formula	symmetry	system	method	remark	result
Ti3CrIr4	Cmmm	-	ML-DFT (r2SCAN)	-	predicted band-gap energy 0.00 eV
PdAuGa3	Immm	(103) surface	ML-DFT (r2SCAN)	-	H adsorption energy (r2SCAN) 0.06 eV
monolayer MoSi2N4 on Al(110)	-	-	ML-r2SCAN+rVV10	-	unrelaxed separation energy per unit area 0.28 J/m²
BeCdP₄Si₂	I4̄, no. 82	mercury-for-cadmium substitution	ML-r2SCAN with HSE06 band edges	further charges may be stable	(+/0) charge transition level above the VBM 0.01 eV
Ca₂MgMoN₄	R3, no. 146	-	ML-DFT (r2SCAN)	-	electron effective mass 2.16 m_e
CuNiO₁₁Sb₃Y	P2₁/c, no. 14	-	ML-hybrid DFT (HSE06)	-	predicted band-gap energy 3.22 eV
Pb(111) on La2SiO5(−101) (X1 oxyorthosilicate structure)	-	-	ML-r2SCAN+rVV10 with HSE06 band edges	-	Schottky barrier Φn 2.78 eV
Cu₂Mo₂Te₅	P2₁/c, no. 14	-	ML-r2SCAN+rVV10	-	formation energy -0.18 eV per atom
Ge₂Ni₂PtSi₂	R3̄m, no. 166	-	ML-DFT (r2SCAN)	-	formation energy -0.33 eV per atom
Ga₄NbZr	Pmc2₁, no. 26	-	ML-DFT (r2SCAN)	-	formation energy -0.48 eV per atom
Al₂Ca₃O₆	R3̄m, no. 166	-	ML-r2SCAN+rVV10	-	predicted band-gap energy 3.87 eV
monolayer InSe on an Os (101̄0) electrode	-	-	ML-r2SCAN+rVV10 with HSE06 band edges	this method failed a lab check	Schottky barrier Φn 1.02 eV
Dy in contact with α-Ga₂O₃ (112̄0)	-	-	ML-DFT (r2SCAN)	-	interface energy -7.10 J/m²
Sc4Au5Sn	P4/mmm	-	ML-DFT (r2SCAN)	-	ħω_p 4.32 eV
Pd (111)/baddeleyite-type HfO₂ (111) stack	-	-	ML-r2SCAN+rVV10 with HSE06 band edges	-	Schottky barrier Φn 2.46 eV
BaTe4As2O15	Cc	-	ML-DFT (r2SCAN)	-	hole mass 4.1 m_e